Surrogate-model predictions

Q: What does estimated HSE06 hybrid DFT give for a gallium divacancy (VGa–VGa) in GaN (remark: shallow levels aren't counted)?
A: The E(+2/+1) - E_VBM is 0.35 eV.

Task: estimate the ML-predicted HSE06 hybrid DFT result for the Be interstitial complexed with substitutional Nb on the In site (Beᵢ–Nb_In) in CuAu-type In₀.₅Ga₀.₅As (an ordered alloy) (remark: shallow levels aren't counted).
Answer: E(+1/0) - E_VBM 0.6 eV

Q: What does surrogate HSE06 hybrid DFT give for interstitial Cr next to interstitial Na in alpha-quartz SiO2 [P3221]?
A: The E_bind for neutral pair from neutral constituents (positive = bound) is 2.01 eV.

Q: What does ML-HSE06 hybrid DFT give for the Ni interstitial complexed with substitutional S on the O site (Niᵢ–S_O) in o-HfO₂ [Pca2₁, #29] (remark: shallow levels aren't counted)?
A: The E(+6/+4) - E_VBM is 0.94 eV.

Q: What does estimated HSE06 hybrid DFT give for Re on Zr's site next to interstitial O in monoclinic ZrO2 [P21/c] (remark: shallow levels aren't counted)?
A: The E_CBM - E(0/-1) is 1.79 eV.

Task: estimate the ML-estimated r2SCAN meta-GGA result for interstitial vanadium diffusion in GaP (charge state +1).
Answer: migration barrier 1.02 eV

Q: What does ML-estimated HSE06 hybrid DFT give for Ga on Zn's site next to P on O's site in wurtzite ZnO [P63mc]?
A: The E_bind for Ga_Zn[+1] + P_O[+1] -> (Ga_Zn–P_O)[+2] (positive = bound) is -0.54 eV.

Task: estimate the ML-predicted HSE06 hybrid DFT result for substitutional Ti on the Al site complexed with substitutional Nb on the Al site (TiAl–NbAl) in alpha-Al₂O₃.
Answer: E_bind for EF at the CBM (positive = bound) 0.23 eV